Rough figures, taken from calculations and perturbed at random.

The electron injection barrier obtained with approximate r²SCAN with HSE06 band edges for a film of Ni2Si on BAs(110) (remark: this method failed a lab check: a barrier's change between two contacts on one III–V crystal; this method failed a lab check: a barrier's change between two nitrides or other such compounds on Si or Ge) is about 1.76 eV.
Approximate r²SCAN+rVV10 with HSE06 band edges | the Re(0001)–CeO2(111) interface | electron injection barrier | 0.92 eV
Using approximate r²SCAN with HSE06 band edges, we find that the electron injection barrier for ZrB2 on 3C-SiC(001) (remark: this method failed its lab check) is about 0.5 eV.
The approximate r²SCAN+rVV10 with HSE06 band edges functional places the electron injection barrier for the hexagonal BaAg5(0001)/tetragonal AlGaAs2(100) [zincblende (110)] interface (remark: this method failed a lab check: a barrier's change between two metals on one substrate) at 1.2 eV.
For a film of Ir on GaSb(001) (remark: this method failed a lab check: a barrier's change between two contacts on one III–V crystal; this method failed a lab check: a barrier's change between two nitrides or other such compounds on Si or Ge), we find the approximate r²SCAN with HSE06 band edges electron injection barrier to be 0.64 eV.
Based on approximate r²SCAN with HSE06 band edges, the electron injection barrier for Ru on SiGe(110) is estimated at 0.7 eV.
With the approximate r²SCAN+rVV10 with HSE06 band edges functional, the electron injection barrier for the Nb(110)–1L GeSe interface (remark: the sheet didn't stay whole; this method failed a lab check: a barrier's change between two contacts, against spectra) works out to 0.8 eV.
Next is a film of ZrCu5 on 6H-SiC(0001) (remark: this method failed its lab check), where approximate r²SCAN with HSE06 band edges puts the electron injection barrier at about 1.7 eV.
Q: What is the approximate r²SCAN+rVV10 with HSE06 band edges electron injection barrier for P63/mmc PtSb(10-10) on P-3m1 MgI2(0001) (remark: this method failed a lab check: a barrier's change between two metals on one substrate)? A: about 1.76 eV.
